Calculated results with some random noise added

According to approximate hybrid DFT (HSE06), migration of the C interstitial in zircon-type ZrSiO$_{4}$ (doubly negative) has a migration energy (E$_{m}$) parallel to [1 0 0] of 2.2 eV. According to approximate hybrid DFT (HSE06), migration of the As interstitial in magnesium oxide (MgO) (triply positive) has a three-dimensional migration energy of 1.22 eV. According to approximate hybrid DFT (HSE06), migration of the Ga interstitial in zincblende boron nitride (singly positive) has a three-dimensional migration energy of 5.73 eV.